Output of a DFT surrogate (not first-principles results).

ML-HSE06 run on MgZn3S4 in R3c, F on S's site (remark: further charges may be stable) finished: (+/0) level relative to the valence band maximum = 2.9 eV
ML-r2SCANh run on MgHg2Te4S in P21 finished: formation energy per atom = -0.4 eV per atom
ML-r2SCAN+rVV10 with HSE06 band edges run on Ba(110)/litharge-structured SnO(001) finished: electron barrier height = -0.6 eV
ML-r2SCAN+U run on orthorhombic PInO3 in Pnma, #62, neutral P vacancy, P-rich finished: E_form = 5.0 eV
ML-r²SCAN run on rhombohedral VTa3C4 in R-3m, #166, neutral C vacancy, C-rich finished: E_form = 0.2 eV
ML-r²SCAN run on orthorhombic IrRuNiTi in Pmmm, #47, ruthenium–iridium anti-site defect pair, charge: 0 finished: site-exchange energy for two neighboring atoms = -0.1 eV
ML-HSE06 run on monoclinic Ga9In7V2S19 in C2/c, #15, In on the S site (remark: further charges may be stable) finished: (+/0) level relative to the valence band maximum = 0.9 eV
ML-r2SCAN with HSE06's shift run on amorphous Sb20As18Te62 (remark: a learned potential made the glass; this method failed a lab check) finished: predicted optical gap E_opt from Tauc extrapolation = 0.6 eV
ML-r2SCAN+rVV10 with HSE06 band edges run on R-3m B6P(10-11) on P3221 SiO2(01-11) finished: valence band step from SiO2 to B6P = 2.8 eV
ML-r2SCAN+rVV10 with HSE06 band edges run on emplectite BiCuS2(001) covered by orthorhombic BaTiO3(100) finished: valence band step from BiCuS2 to BaTiO3 = -1.1 eV
ML-r²SCAN run on Rb3Ca2MgPF12 in P-1 finished: predicted band gap = 5.1 eV
ML-r2SCAN+rVV10 run on amorphous Ta54W38Zr8 oxide (remark: a learned potential made the glass) finished: E = 62 GPa